Estimates, from a fitted model

The ML-estimated volume per atom associated with K12GeSe8O4 is 30 Å³.
Near room temperature, the ML-estimated atomic volume of Sr2Eu2ZnPtO8 is 13.6 Å³ per atom.
Sc2V3H3O9 has an ML-estimated atomic volume of 9.91 Å³.
The ML-estimated average atomic volume of YbSb0.24Bi1.76O4F is 14.69 Å³.
For LaNi2N2, the room-temperature ML-estimated volume per atom is 12.47 Å³.
% K2Sm4V2H2O13: ML-estimated atomic volume = 14.48 Å³
Note that the room-temperature ML-estimated average atomic volume of Ho2CuS4 is 20.0 Å³.